Estimates for ideal, clean interfaces

BaPd (010) (Cmcm)/Ta3AlC2 (0001) (P63/mmc) interface
functional: estimated r²SCAN+rVV10
W_sep: 1.44 J/m²

In (101) deposited on YB6 (111)
functional: estimated r²SCAN+rVV10
remark: this method has passed no lab check, and failed one on pairs that react
W_sep: 0.93 J/m²

Rh (001) deposited on Ti-terminated Ti2AlN (0001)
functional: estimated r²SCAN+rVV10
remark: this method has passed no lab check, and failed one on pairs that react
W_sep: 6.83 J/m²

Pt3Te4 (0001) (R-3m)/ZnAl2S4 (110) (Fd-3m) interface
functional: estimated r²SCAN+rVV10
remark: this method failed a lab check: work of separation
W_sep: 0.26 J/m²